Surrogate-model predictions

ML-r2SCAN+rVV10 predicts that the La (001)/Ta-terminated TaN (10−12) (tungsten carbide type) interface (remark: this method has passed no lab check, and failed one on pairs that react) has a W_sep of 2.71 J/m2.

ML-r2SCAN+rVV10 gives Pm-3m NiAl(110) on Pnma PbBi2S4(001) (remark: this method failed a lab check: work of separation) a W_sep of 1.46 J/m2.

ML-r2SCAN+rVV10 gives MoTe2 (001) (P21/m) on top of TaSi2 (10-10) (P6422) a W_sep of 1.38 J/m2.

ML-r2SCAN+rVV10 predicts that Zr3Te (110) (I-4) on top of FeAs2 (010) (Pnnm) (remark: this method failed a lab check: work of separation) has a W_sep of 3.23 J/m2.

ML-r2SCAN+rVV10 predicts that CoB (001) (Pnma) on top of RbYS2 (0001) (R-3m) (remark: this method failed a lab check: work of separation) has a W_sep of 0.42 J/m2.

ML-r2SCAN+rVV10 predicts that Fm-3m La(110) on Fm-3m YSe(100) has a W_sep of 1.24 J/m2.

ML-r2SCAN+rVV10 predicts that Ru(0001) on ReO3(110) (rhenium trioxide structure) (remark: this method has passed no lab check, and failed one on pairs that react) has a W_sep of 1.3 J/m2.

ML-r2SCAN+rVV10 predicts that R-3c LaCuO3(11-20) on R-3m NaInS2(10-14) (remark: this method failed a lab check: work of separation) has a W_sep of 0.71 J/m2.

ML-r2SCAN+rVV10 predicts that Pnma LaYO3(100) on P-3m1 La2O2S(0001) has a W_sep of 1.56 J/m2.

ML-r2SCAN+rVV10 predicts that Ti2N (110) (P42/mnm) on top of GaN (10-10) (P63mc) (remark: this method failed a lab check: work of separation) has a W_sep of 3.02 J/m2.

ML-r2SCAN+rVV10 predicts that P63/mmc Os(10-10) on R-3 Mo3Te4(10-11) has a W_sep of 2 J/m2.

ML-r2SCAN+rVV10 predicts that Ba2Nb5O9 (001) (P4/mmm) on top of HfN (100) (Fm-3m) has a W_sep of 1.5 J/m2.

ML-r2SCAN+rVV10 predicts that Fd-3m NdPt2(100) on Pm-3m TiRu(100) has a W_sep of 4.09 J/m2.

ML-r2SCAN+rVV10 predicts that PtAl (110) (P213) on top of Ca4Bi2O (001) (I4/mmm) (remark: this method failed a lab check: work of separation) has a W_sep of 1.44 J/m2.

ML-r2SCAN+rVV10 gives LaTe (100) (Fm-3m) on top of SmRh (110) (Pm-3m) a W_sep of 1.47 J/m2.

ML-r2SCAN+rVV10 predicts that MoP (10-10) (P-6m2) on top of Ag2F (10-10) (P-3m1) has a W_sep of 1.41 J/m2.

ML-r2SCAN+rVV10 gives Pt (111) (Fm-3m) on top of PdF4 (110) (Fdd2) (remark: this method failed a lab check: work of separation) a W_sep of 1.39 J/m2.

ML-r2SCAN+rVV10 gives Ba2Nb5O9 (001) (P4/mmm) on top of PrMg (100) (Pm-3m) a W_sep of 1.99 J/m2.

ML-r2SCAN+rVV10 predicts that Ir4Si5 (001) (P21/m) on top of SrS2 (112) (I4/mcm) (remark: this method failed a lab check: work of separation) has a W_sep of 1.43 J/m2.

ML-r2SCAN+rVV10 gives Y(0001) on SnO(001) (litharge structure) (remark: this method failed a lab check: a work of adhesion's change between two substrates) a W_sep of 1.08 J/m2.

ML-r2SCAN+rVV10 predicts that I4/mcm AgAuF4(100) on Pa-3 RuS2(100) has a W_sep of 0.99 J/m2.

ML-r2SCAN+rVV10 gives LaH2 (111) (Fm-3m) on top of MoP2 (111) (Cmc21) a W_sep of 2.23 J/m2.

ML-r2SCAN+rVV10 gives CoB (210) (Pnma) on top of SnF4 (001) (I4/mmm) (remark: this method failed a lab check: work of separation) a W_sep of 0.57 J/m2.

ML-r2SCAN+rVV10 gives Co2MnGa (110) (Fm-3m) on top of Bi2Al4O9 (100) (Pbam) (remark: this method failed a lab check: work of separation) a W_sep of 0.7 J/m2.